Output of a DFT surrogate for known or invented materials

Formula & Symmetry & Method & Result \\
\hline
In$_{5}$CoCa & P4/mmm & ML-r2SCAN meta-GGA & interband ε2 (3 eV) 14.4 \\
TiZnCa$_{2}$S$_{5}$ & Cmc2$_{1}$ & ML-r²SCAN shifted to the HSE06 gap & birefringence at 589 nm 0.41 \\
Ge$_{5}$Mo$_{5}$W$_{3}$Au$_{3}$ & P2$_{1}$/m & ML-r2SCAN meta-GGA & elastic constant (C13) 140 GPa \\
Cs2Mg2AsP & P4mm & ML-r²SCAN+rVV10 & electron density of states mass 0.44 m_e \\